# Surrogate-model predictions (not calculations)

formula & symmetry & functional & long-wavelength refractive-index anisotropy \\
\hline
Rb$_{3}$AgS$_{2}$ & R$\bar{3}$c & ML-r²SCAN+rVV10 shifted to the HSE06 gap & 0.208 \\
CsCu3TiS4 & P21/m & ML-r²SCAN+rVV10 shifted to the HSE06 gap & 0.200 \\
LiLaW$_{2}$O$_{8}$ & P$\bar{1}$ & ML-r²SCAN shifted to the HSE06 gap & 0.088 \\
HgMo$_{3}$Se$_{2}$O$_{14}$ & P1 & ML-r²SCAN shifted to the HSE06 gap & 0.170 \\